Neural-network predictions for real and hypothetical materials:

When a Cl-on-W antisite defect in orthorhombic Sr3WO5Cl2 (Cmcm) (at the chemical potential limit most favorable to the defect) is calculated with ML-r²SCAN with HSE06 band edges (remark: further charges may be stable), the midgap formation energy is 5.21 eV.
We ran ML-r²SCAN+rVV10 with HSE06 band edges on a Rb-on-Sc antisite defect in orthorhombic Rb3ScAs2 (Ibam) (at the chemical potential limit most favorable to the defect) (remark: further charges may be stable) and found that its midgap formation energy is 1.37 eV.
When H in an interstitial position in orthorhombic CsKIn2Sb8 (Pmn2_1) is calculated with an ML model of the study of a defect (r²SCAN, against HSE06's band edges) (remark: further charges may be stable), the formation energy of the defect with the Fermi level at mid-gap, under growth conditions that favour it is 1.35 eV.
We ran ML-r²SCAN+rVV10 with HSE06 band edges on a Zn dopant on a Ga site in monoclinic Cu3Ga3Te4Se2 (C2) (at the chemical potential limit most favorable to the defect) (remark: further charges may be stable) and found that its midgap formation energy is -0.08 eV.
When a Ru dopant on a Lu site in cubic Lu2S3 (Ia-3) is calculated with an ML model of the study of a defect (r²SCAN, against HSE06's band edges) (remark: further charges may be stable), the formation energy of the defect with the Fermi level at mid-gap, under growth conditions that favour it is 1.50 eV.
When a Cu-on-Al antisite defect in monoclinic CuAlTe2 (P2_1/c) (at the chemical potential limit most favorable to the defect) is calculated with ML-r²SCAN with HSE06 band edges (remark: further charges may be stable), the midgap formation energy is 0.02 eV.
We ran ML-r²SCAN+rVV10 with HSE06 band edges on an As dopant on a P site in orthorhombic SiP (Cmc2_1) (at the chemical potential limit most favorable to the defect) (remark: further charges may be stable) and found that its midgap formation energy is -0.04 eV.
We ran ML-r²SCAN with HSE06 band edges on a Sn dopant on a Ga site in cubic ordered Ga0.75Al0.25As (P-43m) (at the chemical potential limit most favorable to the defect) (remark: further charges may be stable) and found that its midgap formation energy is 0.30 eV.